Approximate values from a learned model for materials that may not exist (not simulated directly)

Crystal & Space group & System & Theory & Remark & Result \\
\hline
a-Co$_{0.5}$Y$_{0.1}$Fe$_{0.1}$Si$_{0.3}$ & - & - & ML-r²SCAN & a learned potential made the glass & density 6.68 g/cc \\
La$_{0.5}$Y$_{0.5}$Al$_{0.25}$Sc$_{0.75}$O$_{3}$/KNbO$_{3}$ on PbSnO$_{3}$(001) & - & - & an ML model of a dielectric-dependent hybrid + spin-orbit coupling & this method failed a lab check & conduction-band offset (KNbO$_{3}$ minus La$_{0.5}$Y$_{0.5}$Al$_{0.25}$Sc$_{0.75}$O$_{3}$) -3.19 eV \\
LiNdS2 & R-3m & - & ML-r²SCAN, averaged at 300 K, over all directions & - & ⟨m$_{h}$*⟩ 1.05 mₑ \\
NaTaO$_{3}$/K$_{x}$Na$_{1-x}$TaO$_{3}$ (x = 0.5) on GdScO$_{3}$(001) & - & - & an ML model of a dielectric-dependent hybrid + spin-orbit coupling & this method failed a lab check & conduction-band offset (K$_{0.5}$Na$_{0.5}$TaO$_{3}$ minus NaTaO$_{3}$) -0.25 eV \\
PbNiIO$_{6}$ & P1, No. 1 & - & ML-r²SCAN, quasi-harmonic to first order & - & mean linear thermal expansion coefficient at 300 K from r2SCAN 8.7 ppm/K \\
La$_{2}$CeTh$_{4}$O$_{13}$ & P1, No. 1 & (110) slab & ML-r²SCAN & - & VBM depth below vacuum 5.35 eV \\
non-crystalline Si$_{0.48}$Al$_{0.4}$Y$_{0.12}$O$_{1.74}$ & - & - & ML-HSE06 & a learned potential made the glass & predicted band gap E$_{g}$ including band-tail states 5.71 eV \\
Ag(111)/ML SnS$_{2}$ contact & - & - & ML-r²SCAN+rVV10 & - & unrelaxed separation energy per unit area 0.88 J m-2 \\
Si0.40625Ge0.59375/Al0.3125Ga0.6875As on Ge(001) & - & - & ML-HSE06 + spin-orbit coupling & this method failed a lab check & valence-band offset (Si$_{0.40625}$Ge$_{0.59375}$ minus Al$_{0.3125}$Ga$_{0.6875}$As) 0.46 eV \\
Ho$_{3}$VCrGaO$_{9}$ & Pna2$_{1}$, No. 33 & - & ML-r²SCAN+U & - & bulk modulus B 175 GPa \\
Pt3Sn(111) on LiF(001) (rock salt structure) & - & - & ML-r²SCAN+rVV10 with HSE06 band edges & - & n-type Schottky barrier height 6.44 eV \\
PdAuRe$_{2}$N$_{4}$ & P-6m2, No. 187 & - & ML-r²SCAN+rVV10 & - & elastic shear modulus 124 GPa \\
CeGdO$_{4}$ & C2/c, No. 15 & (110) slab & ML-r²SCAN & - & surface energy γ 1.07 J m-2 \\
Ca$_{4}$PtAg$_{2}$ & Pmma, No. 51 & - & ML-r²SCAN & - & formation energy per atom -0.46 eV per atom \\
β-Ga$_{2}$O$_{3}$/β-(Al$_{x}$Ga$_{1-x}$)$_{2}$O$_{3}$ (x = 0.625) on β-Ga$_{2}$O$_{3}$(−201) & - & - & an ML model of a dielectric-dependent hybrid + spin-orbit coupling & this method failed a lab check & conduction-band offset (β-Al$_{1.25}$Ga$_{0.75}$O$_{3}$ minus β-Ga$_{2}$O$_{3}$) 1.03 eV \\
Cr dissolved in Co (hcp) at 900 K & - & - & ML-r²SCAN & - & ΔG$_{seg}$ at grain boundaries -0.17 eV \\
BaHg$_{3}$PbF$_{12}$ & P2$_{1}$/m, No. 11 & at 300 K & ML-r²SCAN & - & phonon thermal conductivity of the isotopically pure crystal 0.90 W/m·K \\
Ir(001) on a CoSi(110) (FeSi type) substrate & - & - & ML-r²SCAN+rVV10 & this method failed a lab check & interfacial cleavage energy 4.72 J m-2 \\
Sc$_{8}$PPt$_{4}$Se$_{3}$ & R-3m, No. 166 & - & ML-r²SCAN & - & predicted bandgap 0.00 eV \\
Al$_{4}$Sc$_{6}$O$_{15}$ & P2$_{1}$/m, No. 11 & - & ML-LDA & - & formation energy per atom -3.62 eV per atom \\
tetragonal CuInS$_{2}$(101) with a cubic SrTiO$_{3}$(110) overlayer & - & - & ML-r²SCAN+rVV10 with HSE06 band edges & - & valence-band offset (SrTiO$_{3}$ minus CuInS$_{2}$) -2.17 eV \\
amorphous Cu44Ti37Nb19 oxide & - & - & ML-r²SCAN & a learned potential made the glass & static k value 23.7 \\
ScZrNi & Cm, No. 8 & (12-1) slab & ML-r²SCAN & - & surface energy γ 1.64 J m-2 \\
two-layer MnNiTe$_{4}$ slab & - & - & ML-r²SCAN+rVV10 & this method failed a lab check & reversible work of separation per unit interface area 0.491 J m-2 \\